Values estimated by a neural network for real and hypothetical materials (not calculations):

Within ML-r2SCAN+rVV10 with HSE06 band edges, Fm-3m CoSi2(111) on R-3m ScAlCO(01-12) (remark: this method failed a lab check) is found to have an E$_c$ − E$_F$ at the interface of 0.7 eV.
Within ML-DFT-r2SCAN, amorphous W57B36Ni4Ta3 (remark: a learned potential made the glass) is found to have a ΔE$_{form}$ of 0.0 eV/atom.
Within ML-r2SCAN+rVV10, fcc Pd(111) grown on Mn5Si3-type Y$_5$Si$_3$(10$\bar{1}$0) (remark: this method failed a lab check) is found to have a work per unit area to separate the interface into two free surfaces of 4.3 J/m².
Within ML-DFT-r2SCAN, amorphous H$_{54}$Zr$_{46}$ (mass density 1.873 g cm⁻³) (remark: a learned potential made the glass) is found to have a total dielectric constant (electronic + ionic) of 16.